According to ML-r2SCAN+rVV10, FeTi4Te8 in #12 has a heat of formation of -0.7 eV/atom.
At the ML-r2SCAN level, Pd6AuHg in C2221 shows a free-carrier plasma frequency of 4.5 eV.